# Estimates from a network trained on simulations (not first-principles results)

We ran ML-r²SCAN on a single tungsten impurity atom in Ru (space group P6$_{3}$/mmc) and found that its solution energy relative to the elemental solute is -0.19 eV.
When a (100) slab of SrVCoP$_{2}$ (space group I$\bar{4}$m2) is calculated with an ML model of the study of adsorption in HSE06+D4 (starting from r²SCAN's structures), the ΔE$_{ads}$(CO) at the HSE06-D4 level is -2.08 eV.
When Ba15Ti6Ga4Ni6 (space group R3m) is calculated with ML-r²SCAN, the plasma frequency is 1.16 eV.
When Mg$_{3}$MoO$_{6}$ (space group P1) is calculated with ML-r²SCAN+U, the estimated E$_{gap}$ is 2.72 eV.
When amorphous Al69In16Fe15 oxide is calculated with ML-r²SCAN+rVV10 (remark: a learned potential made the glass), the elastic modulus (E) is 140 GPa.
When Ba in the Pt matrix (T = 550 K) is calculated with ML-r²SCAN, the ΔG$_{seg}$ at grain boundaries is -1.98 eV.
When a (101) slab of Cs$_{2}$CdCl$_{4}$ (space group Pnma) is calculated with ML-r²SCAN+rVV10, the surface energy per unit area is 0.23 J m⁻².
We ran ML-r²SCAN on La$_{4}$GaSi$_{2}$IrPt$_{2}$ (space group R$\bar{3}$m) and found that its formation energy per atom is -1.02 eV atom⁻¹.
When TlYHgS$_{3}$ (space group Cmcm) is calculated with ML-r²SCAN+rVV10, the formation energy per atom is -1.19 eV atom⁻¹.
We ran ML-r²SCAN+rVV10 on amorphous Si70Sb30 oxide (remark: a learned potential made the glass) and found that its elastic modulus (E) is 61 GPa.
We ran ML-r²SCAN on a (112) slab of Cu$_{3}$Ta$_{2}$O$_{8}$ (space group P$\bar{1}$) (from the bulk band edges) and found that its VBM depth below vacuum is 6.65 eV.
When a V$_{O}^{0}$ center in C$_{2}$ON$_{2}$ (space group Pbcn) (at the O-rich extreme) is calculated with ML-r²SCAN, the ΔE$_{f}$ is 3.17 eV.
We ran ML-r²SCAN with HSE06 band edges on Li on Zn's site in LiZnP (space group P4/nmm) (remark: further charges may be stable) and found that its (0/−) thermodynamic transition level above the valence band edge is 0.01 eV.
When the a-SiO$_{2}$/a-HfO$_{2}$ heterostructure with a ternary oxide interlayer of 50 cation% Lu and 50 cation% Pa is calculated with ML-r²SCAN (remark: a learned potential made the glass; this method failed a lab check; the HfO2 is largely crystalline), the V$_{t}$ shift is -0.093 V.
When a TiSi$_{2}$(010) (Cmcm)/α-SeO$_{2}$(100) junction is calculated with ML-r²SCAN+rVV10 (remark: this method failed a lab check), the work of separation (WoS) is 3.26 J m⁻².
When a Se$_{i}$ center in BaGeSe$_{3}$ (space group Pnma) (in the growth regime where the defect forms most readily) is calculated with ML-r²SCAN+rVV10 with HSE06 band edges (remark: further charges may be stable), the formation energy ΔE$_{f}$ with the Fermi level at the center of the bandgap is 1.14 eV.
When Lu4Ag2S (space group R-3m) is calculated with ML-r²SCAN, the formation energy per atom is -0.71 eV atom⁻¹.
When the Au$_{2}$Pb/6H-SiC(000$\bar{1}$) interface is calculated with ML-r²SCAN with HSE06 band edges (remark: this method failed a lab check), the n-type Schottky barrier is 1.15 eV.
When the cubic NaF(100)/orthorhombic Sb$_{2}$S$_{3}$(100) interface is calculated with ML-r²SCAN+rVV10 with HSE06 band edges, the ΔE$_{v}$ (NaF relative to Sb$_{2}$S$_{3}$) is -3.09 eV.
We ran ML-r²SCAN on a (11$\bar{2}$0) slab of AgBeLaO$_{3}$ (space group R3m) and found that its VBM depth below vacuum is 4.83 eV.
We ran ML-r²SCAN+rVV10 with HSE06 band edges on TiAl(101) on SiC(11−20) (4H structure) and found that its n-type Schottky barrier is 1.31 eV.
We ran ML-G0W0 with spin-orbit coupling on MgZnGeO$_{4}$ (space group Pbca) and found that its estimated E$_{gap}$ is 5.36 eV.
We ran ML-r²SCAN on BaCdGaF$_{7}$ (space group C2/c) and found that its electron band mass is 0.56 m0.
We ran ML-r²SCAN on a (111) slab of LiSn$_{2}$Te$_{3}$ (space group P4/mmm) and found that its surface energy per unit area is 0.23 J m⁻².